These calculated values have been blurred a little, so none is exact

Within approximate HSE06 hybrid DFT, a vacancy on the carbon sublattice adjacent to silicon-site gallium (V_C–Ga_Si) in 4H-SiC is found to have a binding energy of the complex (positive if bound) for Ga_Si¹⁻ + V_C²⁺ ⇌ (Ga_Si-V_C)¹⁺ of 1.98 eV. Hafnium-site indium adjacent to oxygen-site carbon (In_Hf–C_O) in monoclinic HfO₂ was studied in approximate HSE06 hybrid DFT (remark: the host may rearrange around C_O–In_Hf(+5); the host may rearrange around C_O(+6); C_O(+6) may not be converged), where its binding energy of the complex (positive if bound) for C_O⁶⁺ + In_Hf¹⁻ ⇌ (C_O-In_Hf)⁵⁺ equals 2.02 eV. Within approximate HSE06 hybrid DFT, aluminum-site yttrium adjacent to aluminum-site germanium (Y_Al–Ge_Al) in alpha-Al₂O₃ (remark: Ge_Al–Y_Al(-3) may not be converged; some electrons of Ge_Al–Y_Al(-3) may be the host's own; some electrons of Ge_Al(-3) may be the host's own) is found to have a binding energy of the complex (positive if bound) for Ge_Al³⁻ + Y_Al⁰ ⇌ (Ge_Al-Y_Al)³⁻ of 0.67 eV.